formula	symmetry	case	method	remark	result
SrNiF5	C2/c	-	ML-HSE06	-	electronic permittivity 2.36
TlSnAsS4 (010)	Pna21, No. 33	from the bulk band edges	ML-r²SCAN+rVV10	-	ionization energy 5.29 eV
Y6Te3As2H6Se5	P21	-	ML-r²SCAN	-	energy of formation -1.29 eV/atom
I-42m V3S(110)/Fd-3m YPt2(110) interface	-	-	ML-r²SCAN+rVV10	this method failed a lab check	work of separation 3.25 J/m²